Rough figures, taken from calculations and perturbed at random.

We report the approximate r²SCAN three-dimensional diffusion barrier (upper limit) for interstitial sulfur (Sᵢ) diffusion in monoclinic O₂Zr (2- charge state) (remark: r2SCAN's barrier changed by +0.90 eV from the smaller supercell to the larger, so it may not be converged in the cell's size; The r2SCAN search in 240 sites also met a path whose top is at only about 1.1 eV) as about 3.7 eV.
Question: For In(Cd)–In(Cd) in zinc-blende CdTe (No. 216), what is the E_bind for neutral defects (positive means attraction) in approximate HSE? Answer: about -0.62 eV.
Within approximate r2SCAN+rVV10 with HSE06 band edges, the barrier height Φ_Bn for perovskite GdGaO₃(110) covered by γ′-Cu₃Al(100) (remark: this method failed a lab check: a barrier's change between two metals on one substrate; 4f levels left out) comes to about 2.2 eV.
For Ti(Hf)–In(Hf) in baddeleyite-type HfO₂ (remark: the host may rearrange around In_Hf–Ti_Hf(+1); the host may rearrange around In_Hf(+1)), approximate HSE gives the E_bind for Fermi level at the host's own trapped hole's level (positive means attraction) as 0.31 eV.
In approximate HSE, the change in the band offsets of AlAs relative to GaAs associated with a substitutional Fe impurity (Al or Ga site) at the AlAs/GaAs(001) interface (1.56×10¹⁴ per cm²) is about 0.01 eV.
Here the metastable (0/1+) level relative to the valence band maximum for Sc(Al)–C(N) in wurtzite AlN is given by approximate HSE as about 0.6 eV.
If approximate HSE is used for B on Si's site next to interstitial F in α-quartz SiO2 (P3221) (remark: B_Si–F_i(0) can rearrange into a lower defect; B_Si–F_i can rearrange into a lower defect), the resulting (1−/0) level's depth below the conduction band minimum is about 4.78 eV.
As for magnesium-vacancy-assisted migration of magnesium-site indium in rock-salt MgO (1- charge state), the maximum E_saddle among steps that move the dopant with approximate r²SCAN comes out at about 1.9 eV.
